According to ML-r2SCAN, Nb2Co2GaBi in I-42d (remark: without LO-TO splitting) has a highest Γ-point phonon frequency of 289 cm-1.

According to ML-r2SCAN, Ag$_{3}$AsS$_{4}$ in #31 has a ΔH$_{f}$ of -0.12 eV/atom.